# Neural-network predictions for known or invented materials (not calculations)

At the ML-r2SCAN level, amorphous S52Sr48 oxide (remark: a learned potential made the glass) shows a formation energy per atom (ΔEf) of -2.6 eV per atom.

At the ML-r²SCAN+D3 level, amorphous S41Sb31Ge23Si5 (remark: a learned potential made the glass) shows a formation energy per atom (ΔEf) of -0.2 eV per atom.

According to ML-r2SCAN, amorphous As60Sc21La19 oxynitride with 21% N (remark: a learned potential made the glass) has a formation energy per atom (ΔEf) of -2.3 eV per atom.

According to ML-r2SCAN, amorphous Ta44Si31Y25 oxynitride with 24% N (remark: a learned potential made the glass) has a formation energy per atom (ΔEf) of -2.6 eV per atom.

At the ML-r²SCAN+D3 level, amorphous As10Ge8Se65S17 (remark: a learned potential made the glass) shows a formation energy per atom (ΔEf) of 0.0 eV per atom.

According to ML-r2SCAN, amorphous SiO2-La2O3 (33.3 mol% La2O3, balance SiO2) (remark: a learned potential made the glass) has a formation energy per atom (ΔEf) of -3.4 eV per atom.

According to ML-r2SCAN, amorphous SiO2-Sc2O3-TiO2 (22 mol% Sc2O3 and 4.9 mol% TiO2, balance SiO2) (remark: a learned potential made the glass) has a formation energy per atom (ΔEf) of -3.2 eV per atom.

According to ML-r2SCAN, amorphous Al0.45Si0.33La0.22O1.19N0.32 (remark: a learned potential made the glass) has a formation energy per atom (ΔEf) of -2.8 eV per atom.